Surrogate-model predictions

Formula & Method & Work per unit area to separate the interface into two free surfaces [J/m^2] \\
\hline
rhombohedral KTbS2(10-14)/orthorhombic CaB2O4(001) interface & estimated r2SCAN+rVV10 & 0.46 \\
cubic NbO(100)/tetragonal TiSb2(110) interface & estimated r2SCAN+rVV10 & 2.4 \\
I4/mcm Fe2B(101) on Im-3m Fe(110) & estimated r2SCAN+rVV10 & 4.54 \\
cubic VFeSb(100)/cubic LiH(100) interface & estimated r2SCAN+rVV10 & 1.24 \\
cubic ZrRh3(110)/tetragonal NbIr(110) interface & estimated r2SCAN+rVV10 & 5.28 \\
cubic CoAl(110)/cubic Pd16S7(110) interface & estimated r2SCAN+rVV10 & 3 \\
Fd-3m Si(110) on P-4m2 Ga2AsP(001) [zincblende (100)] & estimated r2SCAN+rVV10 & 1.92 \\
orthorhombic NbB(001)/orthorhombic PtGe2(010) interface & estimated r2SCAN+rVV10 & 3.02 \\